## Nd-Zn-Ga-Mg compound Nd2Zn3Ga4Mg [P-4m2, No. 115]
ML-r2SCAN meta-GGA results
mean imaginary part of the interband dielectric function from 800 to 2500 nm: 32.9

## AgCdPS4 [Pna21, No. 33]
ML-r2SCAN meta-GGA results
maximum longitudinal piezoelectric strain coefficient: 6.7 pC/N

## Sr-Cu-Al compound Sr3Cu3Al2 [Pnma, No. 62]
ML-r2SCAN meta-GGA results
ρλ along the most favorable axis: 21.7 ×10⁻¹⁶ Ω m²

## Zn-Al-Ag compound ZnAl2Ag2 [P4/mbm, No. 127]
ML-r2SCAN meta-GGA results
ρλ along the most favorable axis: 11.5 ×10⁻¹⁶ Ω m²

## ordered Mg0.5Zn0.5Cu [R-3m, No. 166]
ML-r2SCAN meta-GGA results
mean phonon frequency: 162 1/cm

## silver barium oxide Ag4BaO3 [P21, No. 4], (10-1)-oriented surface, from the bulk band edges
ML-r2SCAN+rVV10 results
EA: 3.43 eV

## strontium niobium zinc boride Sr2Nb6ZnB [R-3m, No. 166]
ML-r2SCAN meta-GGA results
imaginary part of the interband dielectric function at 1.5 eV: 27.2

## SbTe5Zn4 [Immm, No. 71]
ML-r2SCAN+rVV10 results
mean sound velocity vm: 2.09 km s⁻¹

## Ru-Pd-Cu compound Ru2Pd2Cu3 [C2/m, No. 12]
ML-r2SCAN meta-GGA results
Poisson's ratio: 0.339

## sodium indium selenide NaInSe2 [R-3m, No. 166]
ML-r2SCAN+rVV10 and r2SCAN results
Froehlich coupling parameter of the electron polaron: 1.22

## CdCl12Cs2Rb2Sb2 [I4mm, No. 107]
ML-r2SCAN+rVV10 results
electron DOS effective mass: 1.55 m_e

## O2Se2SiSr2 [I4/mmm, No. 139]
ML-r2SCAN meta-GGA results
energy offset between the first and second valence bands: 0.057 eV

## Sr-Zr-Al-Cu compound SrZrAl4Cu3 [R-3m, No. 166]
ML-r2SCAN meta-GGA results
ρλ along the most favorable axis: 16.9 ×10⁻¹⁶ Ω m²

## Cr5In2O12Sb [P-1, No. 2]
ML-r2SCAN+U results
energy by which FM order is favored over the best competing order: -14 meV per magnetic atom

## Al2N5PZn2(110) surface [Cmc21, No. 36]
ML-r2SCAN+rVV10 results
estimated surface band gap: 2.29 eV

## calcium copper gallium sulfide CaCu2GaS4 [I-42m, No. 121]
ML-r2SCAN meta-GGA results
Young's modulus (Y): 63 GPa

## GeO4Rb4 [P-1, No. 2]
ML-r2SCAN meta-GGA results
energy offset between the first and second valence bands: 0.003 eV

## Mg5TeSe4 [I-4m2]
ML-r2SCAN+rVV10 shifted to the HSE06 gap results
index of refraction at 589 nm: 2.24

## Mn-Ni compound MnNi7 [I4/mmm, No. 139]
ML-r2SCAN meta-GGA results
largest frequency gap in the phonon band structure: 1 1/cm

## YOAt [P4/nmm]
ML-r2SCAN+rVV10 results
hole effective mass along c: 3.6 m_e

## Na2Ge2O5 (sodium digermanate) [P21/c, No. 14]
ML-r2SCAN meta-GGA results
electron effective mass including polaronic renormalisation: 0.64 m_e

## lithium cesium iron nitride Li7Cs2FeN4 [Imm2, No. 44]
ML-r2SCAN shifted to the HSE06 gap results
maximum theoretical PV efficiency for a 0.5-micrometer-thick absorber (direct absorption only): 15.6 %

## CuO3S [C2/m, No. 12]
ML-r2SCAN+rVV10 results
elastic modulus c13: 20 GPa

## SrS2 (strontium disulfide) [Pnma, No. 62], (001)-oriented surface
ML-r2SCAN meta-GGA results
azimuthally averaged tensile surface stress: 0.37 N/m